{"formula": "Sr2Ru3O10(100) [C2/m]/MoSi2(001) [I4/mmm] junction", "xc": "ML-r2SCAN+rVV10", "contact potential difference (CPD) [eV]": -0.55}
{"formula": "Ti2AlN(0001) [P63/mmc]/PtCoO2(0001) [R-3m] junction", "xc": "ML-r2SCAN+rVV10", "contact potential difference (CPD) [eV]": -0.48}
{"formula": "Pnma SrNbO3(010) on I4/mmm WSi2(101), fit 2", "xc": "ML-r2SCAN+rVV10", "contact potential difference (CPD) [eV]": -3.11}
{"formula": "Fm-3m Ag(110) on Pm-3m ThRu3(111)", "xc": "ML-r2SCAN+rVV10", "contact potential difference (CPD) [eV]": 0.32}
{"formula": "Sn(110) [I41/amd]/Ni3Sn4(100) [C2/m] junction, coincidence cell 4", "xc": "ML-r2SCAN+rVV10", "contact potential difference (CPD) [eV]": 0.24}
{"formula": "PtCoO2(0001) [R-3m]/TaN(100) [Fm-3m] junction, coincidence cell 2", "xc": "ML-r2SCAN+rVV10", "contact potential difference (CPD) [eV]": 2.22}
{"formula": "P-6m2 LiPd(10-10) on P4/nmm PaAs2(001), fit 2", "xc": "ML-r2SCAN+rVV10", "contact potential difference (CPD) [eV]": -0.01}
{"formula": "HfB2(0001) [P6/mmm]/PtTe(0001) [R-3m] junction, coincidence cell 2", "xc": "ML-r2SCAN+rVV10", "contact potential difference (CPD) [eV]": 0.00}
{"formula": "ScRh3(100) [Pm-3m]/MoO2(100) [P42/mnm] junction, coincidence cell 2", "xc": "ML-r2SCAN+rVV10", "contact potential difference (CPD) [eV]": -1.73}
{"formula": "YPd3(111) [Pm-3m]/Ti3Al(0001) [P63/mmc] junction", "xc": "ML-r2SCAN+rVV10", "contact potential difference (CPD) [eV]": -0.23}
{"formula": "PdCoO2(01-12) [R-3m]/Ni2Si(100) [Pnma] junction", "xc": "ML-r2SCAN+rVV10", "contact potential difference (CPD) [eV]": 0.44}
{"formula": "Ag2F(01-11) [P-3m1]/ZrRh3(110) [Pm-3m] junction", "xc": "ML-r2SCAN+rVV10", "contact potential difference (CPD) [eV]": 0.53}
{"formula": "Li(111) [Im-3m]/TiN(100) [Fm-3m] junction", "xc": "ML-r2SCAN+rVV10", "contact potential difference (CPD) [eV]": 0.12}
{"formula": "I41/amd Mo2N(001) on Pnma NiGe(001)", "xc": "ML-r2SCAN+rVV10", "contact potential difference (CPD) [eV]": -0.86}
{"formula": "Al(111) [Fm-3m]/Pt(100) [Fm-3m] junction", "xc": "ML-r2SCAN+rVV10", "contact potential difference (CPD) [eV]": -1.68}
{"formula": "TaB2(10-11) [P6/mmm]/PdAs2(100) [Pa-3] junction", "xc": "ML-r2SCAN+rVV10", "contact potential difference (CPD) [eV]": -0.55}